Task: estimate the ML-hybrid DFT (HSE06) result for the (011) surface of K2CdY(SH)S3 (P-1) (from the bulk band edges).
Answer: E_vac − E_VBM 5.10 eV

Q: What does ML-r²SCAN+rVV10 with HSE06 band edges give for an As(0001) contact to single-layer WS2 (remark: this method failed a lab check)?
A: The electron barrier height is 0.55 eV.

Task: estimate the ML-r²SCAN+rVV10 with HSE06 band edges result for a sodium-for-cadmium substitution in CdCu2GeSe3Te (Cm, no. 8) (growth conditions most conducive to defect formation) (remark: further charges may be stable).
Answer: energy of defect formation with the Fermi level at the gap centre 0.48 eV

Q: What does ML-r²SCAN+U give for BiMoO20Sc6Zn4 (P-1, no. 2) (remark: without LO-TO splitting)?
A: The ω_max(Γ) is 747 cm^-1.

Q: What does ML-r²SCAN+rVV10 give for B0.69Mg0.31O1.345 glass (remark: a learned potential made the glass)?
A: The energy of formation from the elements is -2.67 eV per atom.

Q: What does ML-r²SCAN+rVV10 give for CaNNa (Pnma, no. 62)?
A: The heat of formation is -0.54 eV per atom.

Q: What does ML-DFT (r2SCAN) give for Hf0.37Al0.34Zr0.29O1.83 glass (remark: a learned potential made the glass)?
A: The static dielectric constant ε0 is 17.2.

Task: estimate the ML-DFT (r2SCAN) result for TiCu on a Si(111) substrate.
Answer: γ_int -0.38 J/m^2

Task: estimate the ML-r²SCAN+rVV10 result for the Tl(0001)/Hf-terminated SrHfO3(101) interface (remark: this method failed a lab check).
Answer: W_sep 0.66 J/m^2

Task: estimate the ML-hybrid DFT (HSE06) result for Ta7Ti4NbO28 (P63).
Answer: estimated energy band gap 4.24 eV

Q: What does ML-hybrid DFT (HSE06) give for F4NiSr (Cc, no. 9)?
A: The estimated energy band gap is 6.16 eV.

Q: What does ML-r²SCAN+rVV10 give for Si0.85La0.15O1.925 glass (remark: a learned potential made the glass)?
A: The mass per unit volume is 2.92 g/cc.

Q: What does ML-r²SCAN with HSE06 band edges give for YGe on an AlGaN2(10-10) substrate (remark: this method failed a lab check)?
A: The electron barrier height is 1.79 eV.

Q: What does ML-r²SCAN+rVV10 with HSE06 band edges give for the hexagonal BN(0001)/monoclinic Pb2O3(10-1) interface?
A: The VBO (film − the substrate) is 0.03 eV.

Q: What does ML-DFT-PBEsol give for Ge3PdSc2 (P6_3/mmc, no. 194)?
A: The heat of formation is -0.74 eV per atom.

Q: What does ML-DFT (r2SCAN) give for a single Mg ↔ La site swap in LaMg (Fdd2, no. 43) (charge: 0)?
A: The energy cost of swapping two nearby atoms is 0.59 eV.

Task: estimate the ML-DFT (r2SCAN) result for BaO11Pb7Zn2 (P2_1/c, no. 14).
Answer: estimated energy band gap 2.25 eV

Q: What does ML-DFT (r2SCAN) give for the (001) surface of Mg3GeS2 (Cmcm)?
A: The work function is 3.69 eV.

Q: What does ML-DFT (r2SCAN) give for Ta5As4 on GaN(0001)?
A: The γ_int is 1.40 J/m^2.

Task: estimate the ML-r²SCAN+rVV10 with HSE06 band edges result for the orthorhombic IrGe(001)/tetragonal Ba4Sb2O(001) contact (remark: this method failed a lab check).
Answer: electron barrier height 0.41 eV

Task: estimate the ML-r²SCAN+rVV10 result for bilayer Ta2CuTe4 (remark: this method failed a lab check).
Answer: work of separation W_sep 0.395 J/m^2

Q: What does ML-r²SCAN+rVV10 give for Y0.43Si0.37Pb0.2O1.585 glass (remark: a learned potential made the glass)?
A: The mass per unit volume is 5.07 g/cc.

Q: What does ML-DFT (r2SCAN) give for AlPd5Ti6 (P-1, no. 2)?
A: The heat of formation is -0.52 eV per atom.

Q: What does ML-r²SCAN with HSE06 band edges give for VNi2 on AlP(110) (remark: this method failed a lab check)?
A: The electron barrier height is 0.71 eV.